Surrogate-model predictions

3C-SiC, substitutional indium on the carbon sublattice paired with substitutional magnesium on the carbon sublattice; ML-HSE06; complex binding energy for total charge -1: 1.43 eV
monoclinic HfO2, Ta at a site normally held by Hf next to the Cu_i defect; estimated HSE06; binding energy, neutral complex from neutral partners: 0.66 eV
wurtzite GaN (P63mc), Sb occupying one Ga site with an extra H atom between lattice sites as its nearest neighbour; surrogate HSE06; E_B (neutral): 2.29 eV
Al2O3 (C2/m), vacancy-mediated Nb_Al (V_Al partner) with charge -1, θ-phase; ML-estimated r2SCAN; migration enthalpy: 2.86 eV
β-Ga2O3, one Ca atom in place of a host Ga atom next to a single Fe interstitial; ML-predicted HSE06; binding energy (positive if they attract) (Ca_Ga(-1) + Fe_i(+1) → Ca_Ga–Fe_i(0)): 0.55 eV
wurtzite AlN, C on N's site next to Zn on Al's site; estimated HSE06; stabilization energy of the pair in C_N(0) + Zn_Al(0) → C_N–Zn_Al(0): 1.06 eV
α-quartz GeO2, nearest-neighbor pair of selenium on the oxygen site and a nitrogen atom occupying an oxygen site; ML-HSE06 (remark: shallow levels aren't counted); 0/-1 level, VBM-referenced: 3.57 eV
Hf0.5Zr0.5O2 in hafnia's polar orthorhombic form, with Hf and Zr in alternate (001) planes, Sr_Hf-V_Zr pair; ML-HSE06 (remark: shallow levels aren't counted); ε(-4/-6) referenced to the valence band edge: 2.51 eV
diamond, Cu_i interstitial beside substitutional N on the C sublattice; ML-estimated HSE06 (remark: shallow levels aren't counted); transition level above valence band (0/-1): 5.1 eV
α-quartz SiO2, Na_Si-Sn_Si pair; ML-predicted HSE06 (remark: shallow levels aren't counted); -1/-2 transition level relative to the CBM (downward): 4.05 eV
ZrO2, Cl in interstitial configuration carrying total charge +3, monoclinic; surrogate r2SCAN; migration energy: 2.06 eV
diamond cubic Si (Fd-3m), Na interstitial and As substituting for Si on neighbouring sites; ML-HSE06; binding energy in the neutral charge state: 0.09 eV
bixbyite In2O3, Br on O's site next to W on In's site; estimated HSE06; binding energy of the complex formed via Br_O(+1) + W_In(+3) + e⁻ → Br_O–W_In(+3): -0.9 eV
BN (F-43m), F_N-Cu_i pair; ML-HSE06; reaction energy gain for F_N(+2) + Cu_i(+1) → F_N–Cu_i(+3): -1.4 eV